ML estimates (not calculations)

At the ML-r²SCAN+rVV10 level, amorphous Si76Ti24 oxide (remark: a learned potential made the glass) shows a density of 2.4 g/cm³.
At the ML-r2SCAN level, orthorhombic SrInAl (Pnma) shows a plasma frequency of 2.5 eV.
According to ML-r²SCAN+rVV10, Ga9Ge7Sb4As13 (Pmn21) has a bulk modulus of 64 GPa.
According to ML-r2SCAN, amorphous As29S41Se30 (remark: a learned potential made the glass) has a static dielectric constant of 9.
According to ML-r2SCAN, tetragonal LaIrPtGe2 (P4/nmm) has a shear modulus of 60 GPa.
According to ML-r2SCAN, amorphous Ga74Nd26 oxynitride with 27% N (remark: a learned potential made the glass) has a formation energy of -2.1 eV/atom.
At the ML-r2SCAN level, a solid solution of magnesium in aluminum at a temperature of 450 K shows a free energy of segregation to grain boundaries of -0.3 eV.
At the ML-r2SCAN level, TiSi2N4 (Cmc21) shows an electronic permittivity of 6.1.